Estimated by a model fitted to DFT

Formula	Functional	Remark	Work of separation [J/m²]
cubic YZn(100) on top of monoclinic InTaO4(010)	estimated r²SCAN+rVV10	this method failed a lab check: work of separation	3.2
monoclinic Cu6Sn5(100) on top of rhombohedral Mo3Te4(01-12)	estimated r²SCAN+rVV10	-	0.94
Mg(0001) coating on TiO2-terminated BaTiO3(001) (cubic perovskite type)	estimated r²SCAN+rVV10	this method failed a lab check: a work of adhesion's change between two substrates	1.61
Mg(0001) coating on WSi2(001) (molybdenum disilicide type)	estimated r²SCAN+rVV10	this method has passed no lab check, and failed one on pairs that react	2.12
P6/mmm AlB2(0001) on P63mc BeO(10-10)	estimated r²SCAN+rVV10	this method failed a lab check: work of separation	0.84
Pd(001) coating on Al-terminated Ta2AlC(0001) (211 MAX type)	estimated r²SCAN+rVV10	this method has passed no lab check, and failed one on pairs that react	5.27
hexagonal NiSb(10-11) on top of orthorhombic LaAsTe(001)	estimated r²SCAN+rVV10	this method failed a lab check: work of separation	1.4
hexagonal Ti2GaN(0001) on top of hexagonal Dy(0001)	estimated r²SCAN+rVV10	-	3.11
monoclinic ZrTe3(10-1) on top of trigonal Ta2C(0001)	estimated r²SCAN+rVV10	-	2.64
Cu(111) coating on PdCoO2(01−12) (delafossite type)	estimated r²SCAN+rVV10	this method has passed no lab check, and failed one on pairs that react	2.13
Fd-3m LuRh2(110) on Pnma Sr3SiO(100)	estimated r²SCAN+rVV10	this method failed a lab check: work of separation	2.31
orthorhombic Nb3B4(101) on top of tetragonal La2BiO2(101)	estimated r²SCAN+rVV10	-	2.11